crystal  space group  method  remark  result
AcH2(110) [Fm-3m] deposited on CaMg2As2(0001) [P-3m1]  -  ML-r²SCAN+rVV10 with HSE06 band edges  this method failed a lab check  hole barrier height 1.36 eV
U12Al4C  No. 123  ML-DFT (r2SCAN)  -  magnetization 0.055 T